| formula | symmetry | case | functional | valence band maximum below the vacuum level [eV] |
|---|---|---|---|---|
| (01-12) MgGeF6 surface | R-3 | from the bulk band edges | ML-HSE06 | 12.06 |
| (101) Sr5As2OSe surface | P4/mmm | from the bulk band edges | ML-HSE06 | 2.60 |
| (011) BaLaGaO4 surface | P2_1/m | from the bulk band edges | ML-HSE06 | 5.39 |
| (110) Al2Si3Mo2N10 surface | C2/m | from the bulk band edges | ML-r2SCAN | 5.72 |
| (010) ScSbS4 surface | Imma | from the bulk band edges | ML-HSE06 | 6.93 |
| (211) SrTi3Cu16Te12Rh4 surface | P-43m | from the bulk band edges | ML-r2SCAN | 4.48 |
| (111) Sr2SnO3F2 surface | Fmmm | from the bulk band edges | ML-r2SCAN | 5.24 |
| (11-20) Y2AgAuO4 surface | P-6m2 | from the bulk band edges | ML-r²SCAN+rVV10 | 4.42 |
| (10-2) C7H5ClN2O surface | P2_1/c | from the bulk band edges | ML-HSE06 | 6.19 |
| (4-1-32) CsNbF6 surface | R-3 | from the bulk band edges | ML-HSE06 | 11.04 |
| (11-1) Al(OH)2I·2H2O surface | C2/c | from the bulk band edges | ML-r2SCAN | 6.78 |
| (310) Ba2BeO3 surface | Cmc2_1 | from the bulk band edges | ML-HSE06 | 3.83 |